compound  space group  case  method  remark  result
Mo3Sb on amorphous Al2O3  -  -  ML-r2SCAN  a learned potential made the glass  W_sep (unrelaxed) 0.6 J/m²
Ge12O23(O2)  P-1  -  ML-r2SCAN  -  shear modulus 121 GPa
Mg2ZnCoHgSe5  Pna21  -  ML-r2SCAN+rVV10  -  hole mass 1.9 m_e
Fm-3m Mg2Si(111)/P42/mnm SnO2(100) interface  -  -  ML-r2SCAN+rVV10 with HSE06 band edges  -  valence band offset Ev(film) − Ev(substrate) 3.4 eV
CsAcHgTeP2  Cmcm  (131) surface  ML-r2SCAN+rVV10  -  ionization energy 3.9 eV
junction between LaAl0.5Sc0.5O3 and SrHfO3 grown on Sr0.5Pb0.5Zr0.75Ge0.25O3(001)  -  -  an ML model of a dielectric-dependent hybrid+SOC  this method failed a lab check  conduction band offset Ec(second layer) − Ec(first layer) -0.3 eV
CoInGe  Pnma  -  ML-r2SCAN  -  formation energy 0.1 eV atom⁻¹
Cs3Ag5S2I4  C2/c  -  ML-r2SCAN  -  estimated band gap Eg 2.2 eV
PtGe deposited on AlSb(001)  -  -  ML-r2SCAN  -  interface energy per unit area 0.0 J/m²
Sn5PTe4  Cmmm  -  ML-r2SCAN+rVV10  -  shear modulus 24 GPa
luzonite-type In0.25Ga0.75As  -  Mn_In, under the most favorable growth conditions for the defect  ML-r2SCAN+rVV10 with HSE06 band edges  further charges may be stable  formation energy ΔEf with the Fermi level at the center of the bandgap 0.5 eV
monolayer SnSe2 on Zn(0001)  -  -  ML-r2SCAN+rVV10 with HSE06 band edges  this method failed a lab check  electron Schottky barrier 0.1 eV
amorphous GeO2-TiO2-WO3-Ta2O5 (29 mol% TiO2, 22.8 mol% WO3 and 3.6 mol% Ta2O5, balance GeO2)  -  -  ML-r2SCAN with HSE06's shift  a learned potential made the glass; this method failed a lab check  estimated Tauc gap 4.3 eV
Rb7Li8P7AtAu7  C2/c  -  ML-r2SCAN+rVV10  -  me* 0.4 m_e
Fm-3m MnSe(100)/P-3m1 Ba3MgNb2O9(01-11) interface  -  -  ML-r2SCAN+rVV10 with HSE06 band edges  -  valence band offset Ev(film) − Ev(substrate) 3.3 eV
barium magnesium iron fluoride Ba2MgFe3F12  I-42d  -  ML-r2SCAN+U and HSE06  -  electronic dielectric constant 2.3
amorphous La2O3/Ta2O5-doped TiO2 (11.2 mol% La2O3 and 7.1 mol% Ta2O5)  -  -  ML-r2SCAN+rVV10  a learned potential made the glass  mass per unit volume 5.1 g/cc
intermetallic Ca2Pt7Ga12(21-31) slab  P-6  -  ML-BEEF-vdW, on RPBE's structures  -  H adsorption energy (BEEF-vdW) -0.2 eV
hafnium silicide HfSi3  Cmcm  -  ML-r2SCAN  -  shear modulus 91 GPa
Fd-3m LuIr2(110) on a Pnma Ca2Ge(100) substrate  -  -  ML-r2SCAN+rVV10 with HSE06 band edges  this method failed a lab check  electron Schottky barrier 0.4 eV
junction between β-Al1.5In0.25Ga0.25O3 and β-Al1.25Ga0.75O3 grown on β-AlIn0.5Ga0.5O3(−201)  -  -  an ML model of a dielectric-dependent hybrid+SOC  this method failed a lab check  valence band offset Ev(first layer) − Ev(second layer) 0.1 eV
LaMg2Bi2  P-3m1  (10-10) surface  ML-r2SCAN  -  workfunction 2.9 eV
amorphous Sb0.25S0.75  -  -  an ML model of a learned potential  -  density (d) 3.4 g/cc
intermetallic Ti5Mn6Al  Immm  -  ML-r2SCAN  -  shear modulus 57 GPa
amorphous As53S47  -  -  ML-HSE06  a learned potential made the glass  estimated bandgap without tail states 2.4 eV
hafnium zirconium manganese boride HfZrMn4B4  P4/mmm  -  ML-r2SCAN  -  B0 181 GPa
amorphous Al89Sr11 oxide  -  -  ML-r2SCAN with HSE06's shift  a learned potential made the glass; this method failed a lab check  estimated Tauc gap 5.5 eV
amorphous ZrO2-La2O3-TiO2-SiO2 (9.9 mol% La2O3, 9.9 mol% TiO2 and 7.7 mol% SiO2, balance ZrO2)  -  -  ML-r2SCAN+rVV10  a learned potential made the glass  mass per unit volume 5.3 g/cc
CoTa2O5N  Pmn21  -  ML-r2SCAN+U and HSE06  -  electronic dielectric constant 5.7
TlPbSbO6  P63/mmc  -  ML-HSE06  -  estimated band gap Eg 1.0 eV
I4/mcm Hf2Si(001) on a Cmce Bi2TeO6(110) substrate  -  -  ML-r2SCAN+rVV10 with HSE06 band edges  this method failed a lab check  electron Schottky barrier 0.0 eV
junction between BiAlO3 and SrSnO3 grown on Ba0.5Sr0.5TiO3(001)  -  -  an ML model of a dielectric-dependent hybrid+SOC  this method failed a lab check  valence band offset Ev(first layer) − Ev(second layer) 1.3 eV